# Values estimated by a neural network for real and hypothetical materials (not calculations)

- AuVS2 (P63/mmc), (10-11) surface: ML-r²SCAN E_vac − E_VBM 5.08 eV
- Na2ZrO3 (P-1): ML-r²SCAN E_form -2.78 eV atom⁻¹